Surrogate-model predictions

* Fm-3m ZrC(100) on Fd-3m TiW(111) [bcc (111)]: ML-predicted r2SCAN+rVV10 work of separation 3.2 J/m2
* Pm-3m LaPd3(111) on Fddd TiGe2(010): ML-predicted r2SCAN+rVV10 work of separation 2.3 J/m2